# Output of a DFT surrogate (not first-principles results)

Mg3HgO4 in Cmmm, Ti on Hg's site | ML-DD-RSH-CAM (remark: further charges may be stable) | (0/-) defect level above the top of the valence band: 3.51 eV
KCl(100)/BeS(100) stack | ML-r2SCAN+rVV10 (remark: this method failed a lab check) | work of separation per unit area: 0.51 J/m2
TiMn2O4 in #62 | ML-r2SCAN+U+rVV10 | incompressibility: 117 GPa
FeBSe3 in #31 | ML-r2SCAN+rVV10 | mh: 0.99 m0
In5Cu2Sc in #139 | ML-DFT (r2SCAN) | estimated band gap Eg: 0.00 eV
amorphous Mg62Al25Si13 oxide | ML-DFT (r2SCAN) (remark: a learned potential made the glass) | energy of formation (E_form): -2.93 eV atom⁻¹
non-crystalline Hf0.7La0.3OxNy (N/(N+O) = 0.18) | ML-r2SCAN+rVV10 (remark: a learned potential made the glass) | ρ: 8.50 g/cm^3
MnRuF6 in P-1 | ML-PBEsol+U (remark: without LO-TO splitting) | highest optical phonon frequency at Γ: 584 cm^-1
GaLaPoO6 in #163, Ta incorporated on the Po sublattice (Ta(Po)), in the growth limit that most favours this defect | ML-r2SCAN with HSE06 band edges (remark: further charges may be stable) | defect formation energy E^f for a mid-gap Fermi level: 1.33 eV
CdTeS3 in #14 | ML-hybrid DFT (HSE06) | estimated band gap Eg: 2.57 eV
ZnSrS2 in #62 | ML-DFT (r2SCAN) | incompressibility: 52 GPa
non-crystalline Lu2O3-doped TiO2 (15.6 mol% Lu2O3) | ML-r2SCAN+rVV10 (remark: a learned potential made the glass) | formation energy relative to the pure elements: -3.46 eV atom⁻¹
PbOs2Ag3Cu2O12 in #51 | ML-DFT (r2SCAN) | E_f: -0.81 eV atom⁻¹
RhCr2Sc4MgC2 in #156 | ML-DFT (r2SCAN) | incompressibility: 96 GPa
RhAu3Sb2 in P2/m | ML-DFT (r2SCAN) | shear modulus: 22.9 GPa
TlCuAs in #166 | ML-DFT (r2SCAN) | shear modulus: 10.0 GPa
4H-SiC–a-Ti0.8Ta0.2O2.1 interface | ML-r2SCAN with hybrid band edges (remark: a learned potential made the glass; this method failed a lab check) | conduction band step from 4H-SiC to Ti0.8Ta0.2O2.1: -0.26 eV
Au2BeSiSe4 in #62, (201) surface plane, from the bulk band edges | ML-hybrid DFT (HSE06) | VBM depth below vacuum: 6.03 eV
KBePO4 in Pna21, Ga on Be's site, in the growth that favours it most | ML-r2SCAN with HSE06 band edges (remark: further charges may be stable) | defect formation energy E^f for a mid-gap Fermi level: 0.68 eV
ScIn3/H-terminated diamond(110) stack | ML-r2SCAN with HSE06 band edges (remark: this method failed a lab check) | Schottky barrier Φn: 4.91 eV
Hf15SiO32 in #115, 300 K | ML-DFT (r2SCAN) | isotope-pure lattice thermal conductivity (LTC): 2.46 W/m·K
Ga0.5625Al0.4375Sb/InSb0.0625As0.9375, pseudomorphic on InP(110) | ML-HSE06 with spin–orbit coupling (remark: this method failed a lab check) | conduction band step from Al0.4375Ga0.5625Sb to InAs0.9375Sb0.0625: -0.84 eV
AlCu2Ti5 in #139, (100) surface plane | ML-DFT (r2SCAN) | surface energy per unit area: 2.00 J/m2
Bi2AlS4I in C2/m | ML-r2SCAN+rVV10 | electron effective mass: 0.42 m0